Calculated results with some random noise added

zinc-blende ZnSe, interstitial H atom adjacent to substitutional Li on the Zn site
functional: approximate HSE06
0/-2 level, VBM-referenced: 2.78 eV

diamond cubic Si (Fd-3m), Al occupying one Si site directly beside a single S atom replacing Si
functional: approximate HSE06
remark: at or just beyond a band edge in HSE06
ε(0/-1) − E_V: 0.9 eV

sapphire (Al2O3), Y occupying one Al site and the Hf-on-Al substitution on neighbouring sites
functional: approximate HSE06
0/-1 thermodynamic level (from VBM): 7.52 eV

SiGe, ordered as zinc blende (the real alloy is random), nearest-neighbour pair of a single As atom replacing Si and P occupying one Si site
functional: approximate HSE06
remark: As_Si–P_Si(+1) can rearrange into a lower defect; As_Si–P_Si can rearrange into a lower defect
thermodynamic +2/+1 level above the valence band: 1.06 eV

monoclinic ZrO2, C atom occupying an O site next to a Ge atom occupying a Zr site
functional: approximate HSE06
+4/+2 thermodynamic level (from VBM): 2.82 eV

HfZrO4 (Pc), 1NN complex of Si at a site normally held by Hf with substitutional Al on the Zr site, an ordered alloy
functional: approximate HSE06
remark: the host may rearrange around Al_Zr–Si_Hf(+1); the host may rearrange around Al_Zr–Si_Hf(+2)
thermodynamic charge transition level (+2/+1) from the valence band: 1.02 eV

bixbyite In2O3 (Ia-3), Ti occupying one In site directly beside substitutional C on the O site
functional: approximate HSE06
thermodynamic charge transition level (+2/+1) from the valence band: 2.75 eV

wurtzite AlN, first-neighbour pair formed by Sc at a site normally held by Al and a vacancy on the N sublattice
functional: approximate HSE06
ε(+3/+2) referenced to the valence band edge: 1.03 eV